Estimates, from a fitted model

# ML-estimated elastic constant C12 [gigapascals]; ML-estimated formation energy [eV atom⁻¹]; ML-estimated Debye temperature [kelvins]; ML-estimated melting point [K]
Ba₁.₇₆₄H₂.₅₂₉I₀.₇₅Cl₀.₂₅ | 18 -1.15 210 1085
Fe₂.₅₅Ni₁.₄₅ | 110 -0.02 370 1501
Cu1 Ho1 In1 O5 Sr1 | 100 -2.52 401 1890
CrVNi | 140 -0.11 450 1578
Ta₀.₁W₀.₉ | 200 -0.06 368 3435
Ni₀.₆₁Au₀.₃₉ | 140 0.01 271 1365
Ag1 F4 Y1 | 66 -3.32 316 1163
CeRh₀.₉₂Pt₀.₀₈Al₅ | 43 -0.65 408 1729
Nd1 O3 Rb3 (P2₁3) | 23 -2.18 215 1186
Sn1 Zn2 | 42 -0.01 250 602
Ag1 F4 Sc1 | 65 -3.20 329 1044
Ta0.89W0.11 | 160 -0.03 267 3083
I4̄3m Zn₈.₂₃₂Si₂.₀₅₈Mn₂.₆₆ | 64 -0.14 350 1047
Mg₀.₈₅Mn₀.₁₅O₂H₂ | 46 -1.80 565 919
Cl4 Sn1 | 4.2 -1.07 135 290
Fe1 W8 | 180 0.05 360 2850